Surrogate-model predictions

the AgBr(100) (Fm-3m)/InGaAs2(001) (P-4m2) [zincblende (100)] interface was studied in estimated r2SCAN+rVV10, where its work of interfacial separation equals 0.9 J m-2. the Sn(101) (I41/amd)/YbSi2(11-20) (P6/mmm) interface was studied in estimated r2SCAN+rVV10, where its work of interfacial separation equals 1.1 J m-2.